Task: estimate the ML-r2SCAN+rVV10 with HSE06 band edges result for Fm-3m Rh(110) on Cmcm Ta3N5(001), fit 2 (remark: this method failed a lab check).
Answer: n-type Schottky barrier height 0.60 eV

Q: What does ML-r2SCAN+rVV10 with HSE06 band edges give for the strontium fluoride (110) [Fm-3m]/barium titanate (11-20) [R3m] interface?
A: The band offset VBM(film) − VBM(substrate) is -3.06 eV.

Q: What does ML-DFT-r2SCAN give for MgSc2Pd in Pm-3m (remark: without LO-TO splitting)?
A: The highest Γ-point phonon frequency is 254 cm⁻¹.

Q: What does ML-r2SCAN+rVV10 give for Cr(110) on Ga2O3(010) (β-gallia structure) (remark: this method failed a lab check)?
A: The interface separation energy is 3.08 J m-2.

Q: What does ML-r2SCAN+rVV10 give for the (11-20) CrAl surface in R-3?
A: The surface formation energy is 1.88 J m-2.

Task: estimate the ML-DFT-r2SCAN result for Ti on AlGaSb2(001).
Answer: γ_int -0.08 J m-2

Task: estimate the ML-DFT-r2SCAN result for SrPd4P2 in P4_2/mnm.
Answer: G 45.3 GPa

Task: estimate the ML-r2SCAN+rVV10 result for amorphous Hf53Y36Sr11 oxynitride with 20% N (remark: a learned potential made the glass).
Answer: density (d) 7.38 g/cm^3

Q: What does ML-DFT-HSE06 give for Co2ZnPd in P4/nmm?
A: The estimated energy gap is 0.00 eV.

Task: estimate the ML-rev-vdW-DF2 result for ordered Tm2AlTe0.5Se0.5 in Pmmn (remark: 4f levels left out).
Answer: estimated energy gap 0.00 eV

Task: estimate the ML-HSE06 with spin–orbit coupling result for the InGaAs (In content 43.75%)/GaAsSb (Sb content 75%) interface (substrate: InP(001)) (remark: this method failed a lab check).
Answer: band offset VBM(first layer) − VBM(second layer) -0.60 eV

Q: What does ML-r2SCAN and r2SCAN+rVV10 give for Ca15GeTe9Se7 in C2?
A: The static dielectric constant ε0 is 16.1.

Task: estimate the ML-r2SCAN+rVV10 result for non-crystalline GeSbS (atomic ratio Ge:Sb:S = 55:19:26) (remark: a learned potential made the glass).
Answer: density (d) 4.74 g/cm^3

Task: estimate the ML-r2SCAN+rVV10 result for an alumina(100) [C2/m]/silver gallium sulfide (110) [I-42d] stack, coincidence cell 2 (remark: this method failed a lab check).
Answer: work of separation per unit area 0.36 J m-2

Task: estimate the ML-r2SCAN and r2SCAN+rVV10 result for La5Cd9Hg6P5Se15 in R3m.
Answer: static dielectric constant ε0 15.6

Q: What does ML-r2SCAN+rVV10 give for non-crystalline TaAsTeS (atomic ratio Ta:As:Te:S = 5:32:51:12) (remark: a learned potential made the glass)?
A: The Young's modulus of elasticity is 20.2 GPa.

Q: What does ML-DFT-r2SCAN give for the cobalt–niobium anti-site defect pair in NbCoP in Pnma (charge: 0)?
A: The antisite pair formation energy (nearby sites) is 2.99 eV.

Q: What does ML-HSE06 with spin–orbit coupling give for the MgZnO (Mg content 12.5%)/InAlN (In content 25%) interface (substrate: GaN(0001)) (remark: this method failed a lab check)?
A: The band offset VBM(first layer) − VBM(second layer) is 0.19 eV.

Task: estimate the ML-DFT-r2SCAN result for W3Al on amorphous HfO2 (remark: a learned potential made the glass; this method failed a lab check).
Answer: WF_eff 3.71 eV

Task: estimate the ML-r2SCAN+rVV10 result for C2H8NNaO6P2 in P-1.
Answer: enthalpy of formation -1.21 eV/atom

Q: What does ML-r2SCAN+rVV10 give for amorphous Y59Zr41 oxide (remark: a learned potential made the glass)?
A: The Young's modulus of elasticity is 124 GPa.

Task: estimate the ML-r2SCAN+rVV10 result for Sc2GeSe4 in Fd-3m (at 300 K).
Answer: κ_lat without phonon-isotope scattering 2.25 W/mK

Q: What does ML-DFT-r2SCAN give for the (121) Al32Sb16NP15 surface in I-4?
A: The surface formation energy is 0.83 J m-2.

Task: estimate the ML-DFT-r2SCAN result for Y2GeRuO8 in C2.
Answer: static dielectric constant ε0 22.5